Machine-learning estimates, not calculations

baddeleyite (zirconia), complex of a Cu-for-Zr substitution and a Cl-for-O substitution (CuZr–ClO)
functional: ML-estimated HSE06
binding energy of the complex (positive = bound) for Cl(O)⁺¹ + Cu(Zr)⁻² → (Cl(O)-Cu(Zr))⁻¹: 1.98 eV

ordered ferroelectric HZO, Ga(i) migration, singly negative
functional: estimated HSE06
migration barrier: 1.13 eV

hexagonal lanthanum oxide, Br(i) migration, singly positive
functional: ML-r²SCAN
migration barrier: 0.96 eV

zircon (ZrSiO4), complex of the H interstitial and an Ag-for-Si substitution (H(i)–Ag(Si))
functional: ML-HSE06
binding energy of the complex (positive = bound) for neutral pair from neutral constituents: 5.71 eV